Surrogate-model predictions

formula; symmetry; case; method; result
Cu2O (red copper oxide); Pn-3m; (P_Cu–F_i) defect complex; ML-DFT-HSE06; E_bind (neutral defects, positive means attraction) 1.81 eV
InGaZnO4 (indium gallium zinc oxide); P2/m; (Ca_In–N_O) defect complex, ordered alloy; ML-estimated DFT-HSE06; E_bind ((Ca_In–N_O)^2- formed from Ca_In^- + N_O^-, positive means attraction) -0.8 eV
beta-gallium sesquioxide; -; (As_O–Hf_Ga) defect complex; ML-estimated DFT-HSE06; E_bind (neutral defects, positive means attraction) 1.75 eV
3C-SiC; F-43m; interstitial H next to interstitial K; ML-DFT-HSE06; E_bind (neutral defects, positive means attraction) 1.85 eV
α-SnO; P4/nmm; Br on O's site next to Zn on Sn's site; surrogate DFT-HSE06; E_bind (neutral defects, positive means attraction) 0.86 eV
hexagonal lanthanum sesquioxide; P-3m1; (B_La–Co_i) defect complex; ML-estimated DFT-HSE06; E_bind ((B_La–Co_i)^4+ formed from B_La^+ + Co_i^3+, positive means attraction) 0.74 eV
ZnO (zinc monoxide); -; (Ge_Zn–Co_i) defect complex; ML-predicted DFT-HSE06; E_bind (EF at midgap, positive means attraction) -1.12 eV
monoclinic zirconium(IV) oxide; P21/c; (Mo_Zr–Nb_Zr) defect complex; ML-estimated DFT-HSE06; E_bind ((Mo_Zr–Nb_Zr)^- formed from Mo_Zr^0 + Nb_Zr^-, positive means attraction) 0.12 eV